Machine-learning estimates, not calculations

HfZrO4 in Pc, Ge on Zr's site next to Sr on Hf's site, an ordered alloy
functional: estimated HSE06
charge-conserving binding energy for Ge_Zr(0) + Sr_Hf(-2) → Ge_Zr–Sr_Hf(-2): 0.49 eV

bulk hexagonal BN, one H atom in an interstitial position directly beside a single Ca atom replacing B
functional: ML-HSE06
remark: shallow levels aren't counted
transition level above valence band (+1/0): 0.82 eV